Surrogate-model predictions

I41/amd YSi2(101) on I4/mmm Gd2BiO2(001) by ML-estimated r²SCAN+rVV10 => work of separation W_sep 1.9 J/m2
cubic Ir2P(100) deposited on tetragonal MnPt(101) by ML-estimated r²SCAN+rVV10 => work of separation W_sep 4.7 J/m2
orthorhombic YGe3(010) deposited on hexagonal ZnS(10-10) [4H polytype] by ML-estimated r²SCAN+rVV10 (remark: this method failed a lab check: work of separation) => work of separation W_sep 1.6 J/m2
orthorhombic NiSi(001) deposited on orthorhombic Si2N2O(110) by ML-estimated r²SCAN+rVV10 (remark: this method failed a lab check: work of separation) => work of separation W_sep 2.3 J/m2
tetragonal RuO2(101) deposited on tetragonal AgInS2(110) by ML-estimated r²SCAN+rVV10 (remark: this method failed a lab check: work of separation) => work of separation W_sep 0.8 J/m2
CuZn(110) on LiCl(110) (rock salt structure) by ML-estimated r²SCAN+rVV10 (remark: this method failed a lab check: a work of adhesion's change between two substrates) => work of separation W_sep 0.4 J/m2
cubic Cu3Au(111) deposited on cubic LaPt2(111) by ML-estimated r²SCAN+rVV10 => work of separation W_sep 3 J/m2
Fm-3m Rh2P(100) on P63mc BeO(0001)A by ML-estimated r²SCAN+rVV10 (remark: this method failed a lab check: work of separation) => work of separation W_sep 1.4 J/m2
cubic Pt(100) deposited on cubic Co2MnSi(110) by ML-estimated r²SCAN+rVV10 => work of separation W_sep 4.7 J/m2
Sc(0001) on a scheelite-type HfGeO4(001) substrate by ML-estimated r²SCAN+rVV10 (remark: this method failed a lab check: a work of adhesion's change between two substrates) => work of separation W_sep 4 J/m2
tetragonal TaAs(001) deposited on cubic Pt(100) by ML-estimated r²SCAN+rVV10 => work of separation W_sep 4.6 J/m2
hexagonal Ti2GaN(10-11) deposited on cubic Al(100) by ML-estimated r²SCAN+rVV10 => work of separation W_sep 2.5 J/m2